Within ML-DFT-r2SCAN, monoclinic Li2Nb [#12] is found to have a predicted energy band gap of 0.00 eV.